Crystal, Symmetry, System, Functional, Formation energy of a pair of neighbouring anti-site defects [eV]
Zr2NiZn, P4/mmm, "Zr–Ni antisite pair, charge: 0", ML-r2SCAN meta-GGA, 1.63
Fe2Pd9In, P4/mmm, "Fe and Pd on each other's sites, charge: 0", ML-r2SCAN meta-GGA, 0.21
Ti3Au2, I4/mmm, "Au and Ti on each other's sites, charge: 0", ML-r2SCAN meta-GGA, 1.23
Hf4PdPt3, Pm, "Pt and Pd on each other's sites, charge: 0", ML-r2SCAN meta-GGA, 0.22
V3NiIn2N, Fd-3m, "In–Ni antisite pair, charge: 0", ML-r2SCAN meta-GGA, 1.76
Zn7SiNi2Ge7Pt8, Cmc21, "Ge–Pt antisite pair, charge: 0", ML-r2SCAN meta-GGA, 1.00
ScCrNi4, F-43m, "Ni–Cr antisite pair, charge: 0", ML-r2SCAN meta-GGA, 0.18
LiAgGa2S4, Pc, "Ag–S antisite pair, charge: 0", ML-r²SCAN+rVV10, 3.26